A fitted model's guesses for possibly hypothetical materials.

ML-r2SCAN+rVV10 and HSE06 run on Ga(Br2PO2)3 (#148) finished: high-frequency dielectric constant = 2.9
ML-PBEsol+U run on Ba3CuTiO6 (R-3c) finished: high-frequency dielectric constant = 5.5